ML-HSE06 hybrid DFT gives triclinic Ir₈Mo₄SbO₄₈As₇ (No. 1) an estimated band gap of 1.04 eV.